{"compound": "Nb(110) deposited on litharge-type PbO(001)", "method": "ML-r²SCAN+rVV10 with HSE06 band edges", "electron Schottky barrier [eV]": 0.52}